Estimates, from a fitted model

# ML-estimated lattice constant c [Å]; ML-estimated Debye temperature [kelvin]; ML-estimated bulk modulus [gigapascals]
Ga8OsLu2 (P4/mmm), 10.82 281 100
Ce2SiGeN2 (I41md), 10.82 368 110
Nb4Ag0.194Li0.006SiP2 (I4/mcm), 6.51 444 190
AsH6BrO4 (I-42d), 6.42 253 17
CaNiAs (P63/mmc), 7.94 311 73
ScGd3O6 (R-3), 10.36 415 150
Nd3Mg0.5SiS6.8Se0.2 (P63), 5.89 301 67
Ru3CeGe7 (R-3c), 10.18 351 130